These calculated values have been blurred a little, so none is exact.

For the valence band lineup (Al0.9375Ga0.0625As0.9375Sb0.0625 measured from Al0.6875Ga0.3125As0.875Sb0.125) of the Al0.9375Ga0.0625As0.9375Sb0.0625/Al0.6875Ga0.3125As0.875Sb0.125 heterojunction on a (001) GaAs substrate, approximate HSE06 with spin–orbit coupling yields about -0.20 eV.
Approximate PBE0 predicts the (0/1-) charge transition level above the VBM for La on Zr's site next to Ta on Zr's site in monoclinic ZrO2 (P21/c) to be 5.3 eV.
Note that the approximate r²SCAN metastable (1+/0) charge transition level above the VBM for Sn on Ga's site next to a vacancy of Ga in InGaZnO4 (P2/m, an ordered alloy) (remark: the host may rearrange around Sn_Ga–v_Ga(+1)) is -0.4 eV.
According to approximate r²SCAN, the 3D migration energy E_m (upper bound) for La migration by the vacancy mechanism in AlN (P63mc, wurtzite, on Al's site, paired with a vacancy of Al, charge -3) equals 3.23 eV.
